Machine-learning estimates, not calculations

O at an interstitial site next to one Y atom in place of a host Hf atom in monoclinic HfO2 was studied in surrogate HSE06 (remark: shallow levels aren't counted), where its position of the +1/0 level above the VBM equals 1.2 eV.

Y on Mo's site next to interstitial Mn in molybdenite (MoS2) (P63/mmc) was studied in ML-estimated HSE06, where its binding energy evaluated at mid-gap equals 1.99 eV.

Within ML-HSE06, a single Ti atom replacing Hf as a nearest neighbour of a single In atom replacing Zr in HfZrO4 (Pc) (an ordered alloy) is found to have a binding energy (positive if they attract) (Fermi level at the conduction band's bottom) of -0.22 eV.

The Ni_B-Ni_i pair in hexagonal BN was studied in ML-predicted HSE06, where its binding energy of the neutral pair equals 3.13 eV.